Machine-learning estimates for real and hypothetical materials (not first-principles results)

[ML-r2SCAN+rVV10] Cu(111) on a V2C(110) substrate (remark: this method failed a lab check): work of separation = 3.4 J/m²